Estimated by a model fitted to DFT

ML-estimated r2SCAN gives Hf(i) with charge +4 in AlN in P63mc (wurtzite) an energy barrier for diffusion (excluding formation) of 1.85 eV.
estimated HSE06 gives Li substituting for Ga and substitutional Re on the Ga site side by side in wurtzite GaN a binding energy for E_F pinned at the valence band's top of 1.27 eV.